Formula & Symmetry & Method & Slope of ln(magnetic moment) vs. ln(volume) \\
\hline
Ba2Ru3O9 & I23 & ML-r2SCAN & 0.5 \\
Y$_{4}$FeGa$_{3}$ & No. 123 & ML-r2SCAN & 0.8 \\
Ni$_{7}$Si$_{8}$ & No. 10 & ML-r2SCAN & 2.3 \\
NiAuTe & No. 11 & ML-r2SCAN+rVV10 & 4.3 \\
Mg2NiRh5C2 & P4/mbm & ML-r2SCAN & 1.1 \\
Ti$_{6}$In$_{2}$Ir$_{6}$Au & No. 154 & ML-r2SCAN & 2.1 \\
NiMnAu$_{2}$O$_{6}$ & No. 15 & ML-r2SCAN+U & 0.4 \\
CuRuWO$_{6}$ & No. 15 & ML-r2SCAN & 0.2 \\
FeNAs & No. 11 & ML-r2SCAN & 1.4 \\
BaPdCuO6 & Cmmm & ML-r2SCAN & 0.4 \\
BaCu(SeO$_{3}$)F$_{2}$ & No. 57 & ML-r2SCAN & 0.1 \\
BiOsO$_{4}$ & No. 63 & ML-r2SCAN & 0.5 \\
SrCeGa$_{2}$ & No. 160 & ML-r2SCAN & 0.3 \\
Mn$_{2}$Ni$_{3}$Cu$_{3}$ & No. 47 & ML-r2SCAN & 0.5 \\
CaLa$_{3}$Y$_{2}$CoCu$_{3}$ & No. 9 & ML-r2SCAN & 3.4 \\
Zr2NiAl3 & R-3m & ML-r2SCAN & 1.5 \\
ZnMnTeS & R3m & ML-r2SCAN+rVV10 & 0.1 \\
V$_{4}$HfSi$_{3}$ & No. 140 & ML-r2SCAN & 7.3 \\
BaY$_{2}$CoO$_{5}$ & No. 71 & ML-r2SCAN+U & 0.1 \\
Gd$_{2}$Mg$_{3}$Fe$_{3}$Pd$_{2}$F$_{25}$ & No. 2 & ML-r2SCAN+U & 0.0 \\
FeCo$_{3}$Ni$_{2}$ & No. 189 & ML-r2SCAN & 0.5 \\
BaMg$_{3}$MnGeO$_{8}$ & No. 1 & ML-r2SCAN+U & 0.3 \\
La$_{2}$Sb$_{3}$MoRh$_{35}$W & No. 25 & ML-r2SCAN & 7.3 \\
PdVSe$_{2}$ & No. 115 & ML-r2SCAN+rVV10 & 0.6 \\